hexagonal Ti2Nb2GaC3 (titanium niobium gallium carbide) (P6_3/mmc, No. 194), (10-11)-oriented surface; ML-r2SCAN; surface energy: 2.39 J/m2
Hg (Fm-3m), dilute Al solute; ML-r2SCAN; heat of solution from its element: 0.29 eV